| Crystal | Symmetry | Case | Method | Result |
|---|---|---|---|---|
| Tb2NiW2 | Cmce | - | ML-PBEsol | E_f -0.04 eV per atom |
| Mg4HfTa3N8 | R-3m | (0001) surface | an ML model of the study of adsorption in HSE06 (starting from r²SCAN's structures) | Ead of O using HSE06 -0.81 eV |